| formula | space group | functional | result |
|---|---|---|---|
| Ba3SiGa | I4/mmm | ML-r2SCAN meta-GGA | density 4.47 g/cc |
| AsH₄Ga(CO₃)(OH)₂ | No. 62 | ML-r2SCAN+rVV10 and r2SCAN | highest LO frequency of the IR-active modes 3448 cm^-1 |
| MgIrIn | No. 124 | ML-r2SCAN meta-GGA | v_m 2.73 km/s |
| LaCoIn4Si2 | P4/mmm | ML-r2SCAN meta-GGA | interconnect figure of merit ρλ 27.6 ×10⁻¹⁶ Ω m² |
| TiCrIn | P-62m | ML-r2SCAN meta-GGA | absolute value of the spin polarization at E_F 18.6 % |
| CaCr2AsO10 | P-1 | ML-r2SCAN meta-GGA | predicted change in the smallest direct energy gap per unit volumetric strain 0.27 eV |
| Na₉Ir₈O₂₄ | No. 148 | ML-r2SCAN meta-GGA | total magnetic moment per atom 0.001 Bohr magnetons per atom |
| Sr₂BeZrS₅ | No. 36 | ML-r2SCAN and HSE06 | largest longitudinal open-circuit electric field per unit uniaxial stress 52 mV m/N |
| NaCu2AsS4 | I-42m | ML-r2SCAN meta-GGA | v_m 2.58 km/s |
| Al₅Ca₄O | No. 71 | ML-r2SCAN meta-GGA | elastic stiffness C44 35.4 GPa |
| Ge₂TeWS₅O₂ | No. 9 | ML-r2SCAN shifted to the HSE06 gap | birefringence Δn at 589 nm 0.68 |
| Hf₁₅Fe₂Co₄Sn₂Ge₁₇ | No. 63 | ML-r2SCAN meta-GGA | minimum unscreened plasma frequency 1.40 eV |
| HfVCu₆ | No. 123 | ML-r2SCAN meta-GGA | reflectivity at 633 nm 54.5 % |
| AgAlSi₃O₈ | No. 2 | ML-r2SCAN shifted to the HSE06 gap | ideal solar cell efficiency η (thickness L = 0.5 μm, direct absorption) 0.0 % |
| TeSe₂O₆ | No. 14 | ML-r2SCAN meta-GGA | energy separation between the two lowest conduction bands 0.19 eV |
| Y₃IrPtCr₂Sn₂ | No. 38 | ML-r2SCAN meta-GGA | imaginary part of the interband dielectric function at 1 eV 20.3 |